Learned estimates of DFT results for materials that may not exist (not simulated directly).

compound	space group	case	theory	remark	ε(+/0) − Ev [eV]
GeSe	Pnma	substitutional Al impurity at the Ge site (Al_Ge)	ML-DFT-HSE06	further charges may be stable	0.6